Surrogate-model predictions

monoclinic HfO2 [P21/c], C on Hf's site next to S on O's site
functional: estimated DFT-HSE06
association energy for C_Hf⁰ + S_O²⁺ ⇌ (C_Hf-S_O)²⁺ (> 0 is attractive): 3.12 eV

α-Al2O3 [R-3c], Ag on Al's site next to Be on Al's site
functional: ML-predicted DFT-HSE06
association energy for EF at midgap (> 0 is attractive): -0.67 eV

wurtzite GaN [P63mc], Mn–Hf complex (Mn_Ga–Hf_Ga)
functional: ML-estimated DFT-HSE06
association energy for Hf_Ga⁺ + Mn_Ga⁻ ⇌ (Hf_Ga-Mn_Ga)⁰ (> 0 is attractive): 0.62 eV